Surrogate-model predictions

InGaZnO4 [P2/m], Ti on In's site next to interstitial Zn, an ordered alloy
functional: ML-predicted HSE06
pair binding energy at total charge +1: 0.36 eV

fluorite CaF2, Te at a site normally held by F in the first coordination shell of Lu at a site normally held by Ca
functional: ML-HSE06
defect-pair binding energy for Lu_Ca(+1) + Te_F(+2) → Lu_Ca–Te_F(+3): -0.53 eV

h-BN [P63/mmc], Hf on B's site next to Y on B's site
functional: estimated HSE06
defect-pair binding energy for Hf_B(+1) + Y_B(+1) → Hf_B–Y_B(+2): 0.25 eV

zinc-blende CdTe [F-43m], nearest-neighbour configuration of As on the Te sublattice and a single Se atom replacing Te
functional: ML-estimated HSE06
E_B (neutral): -0.08 eV

wurtzite GaN [P63mc], Cl replacing a N atom next to O on the N site
functional: ML-HSE06
binding energy (positive if they attract) (Cl_N(+2) + O_N(+1) → Cl_N–O_N(+3)): -0.82 eV

zinc-blende SiGe [F-43m], P substituting for Si and Al substituting for Ge on neighbouring sites, an ordered alloy
functional: ML-estimated HSE06
pair binding energy for a Fermi level at the valence band's top: 0.68 eV

monoclinic HfO2, F_O-C_i pair
functional: surrogate HSE06
binding energy for F_O(+1) + C_i(0) → F_O–C_i(+1): 0.22 eV

monoclinic ZrO2, Hf_Zr-Cr_i pair
functional: estimated HSE06
stabilization energy of the pair in Hf_Zr(0) + Cr_i(+3) → Hf_Zr–Cr_i(+3): 0.05 eV

diamond (C), complex of In replacing a C atom and P substituting for C
functional: estimated HSE06
binding energy for In_C(-1) + P_C(+1) → In_C–P_C(0): -0.55 eV

ceria (CeO2), one Cl atom in an interstitial position adjacent to Ca substituting for Ce
functional: ML-estimated HSE06
binding energy (positive if they attract) (Ca_Ce(-2) + Cl_i(+1) → Ca_Ce–Cl_i(-1)): 1.01 eV

ZB GaAs, Te atom occupying an As lattice site next to vanadium at an interstitial site
functional: estimated HSE06
binding energy (positive if they attract) (Fermi level at the conduction band's bottom): 0.23 eV

diamond cubic Si, complex of a C atom at an interstitial site and an extra, interstitial Cl atom
functional: ML-estimated HSE06
binding energy (positive if they attract) (C_i(-1) + Cl_i(+1) → C_i–Cl_i(0)): 2.15 eV